Predictions of a model fitted to DFT for known or invented materials (not first-principles results):

When LiZn6InTe8 [Imm2] is calculated with ML-r2SCAN+rVV10, the ΔEf is -0.58 eV/atom.
When a tetragonal ZrAl3(001)/sillenite Bi12GeO20(100) stack is calculated with ML-r2SCAN+rVV10 with HSE06 band edges (remark: this method failed a lab check), the Ec − EF at the interface is 0.67 eV.
When GaSi2Y6 [Immm] is calculated with ML-GGA-PBEsol, the predicted energy gap is 0.00 eV.
We ran ML-HSE06 on a learned potential's paths on sulfur interstitial migration in CKS3Tl [Cc] (path: the easiest) and found that its migration energy is 0.48 eV.
When the (010) face of BaSb4Zn2 [Cmmm] is calculated with ML-r2SCAN meta-GGA, the WF is 3.47 eV.
We ran ML-r2SCAN+rVV10 on BaBr4In4O12Sr7 [Cm] and found that its bulk modulus is 68 GPa.
When P2/c InNbO4(010) on C2/c YNbO4(22-1) is calculated with ML-r2SCAN+rVV10 (remark: this method failed a lab check), the ideal work of separation (W_sep) is 1.94 J m⁻².
We ran ML-r2SCAN meta-GGA on the (31-1) surface of Ba3Au3O [C2/m] and found that its WF is 2.35 eV.
When FeO9Se2Sr4 [P-1] is calculated with ML-r2SCAN+U, the mh* is 21.8 m_e.
When a HfN/InAs(100) Schottky junction is calculated with ML-r2SCAN meta-GGA, the interfacial energy is 1.10 J m⁻².
We ran ML-HSE06 hybrid DFT on AlGa2N4NaSr [P4_2/m] and found that its predicted energy gap is 3.30 eV.
When CaSb2 [P21/m] is calculated with ML-r2SCAN meta-GGA, the electron-phonon resistivity at 300 K is 108 μΩ cm.
We ran ML-r2SCAN meta-GGA on the (0001) face of GeNb3Ru4 [R-3m] and found that its surface energy per unit area is 1.76 J m⁻².
We ran ML-GGA-PBEsol on Ge3La2Mg [Pnma] and found that its ΔEf is -0.74 eV/atom.
When Cs4STe [I-4m2] is calculated with ML-r2SCAN+rVV10, the CBM effective mass is 0.36 m_e.
We ran ML-vdW-DF3-opt2 on O2Se3Sn3W [Cm] and found that its predicted energy gap is 0.09 eV.